Predictions of a model fitted to DFT for materials that may not exist

ML-r2SCAN+rVV10 run on Ti₂SiSe₂ [P3̄m1] finished: predicted bandgap = 0.00 eV
ML-r2SCAN+U run on TiTaO₄ [Pc] finished: predicted bandgap = 1.20 eV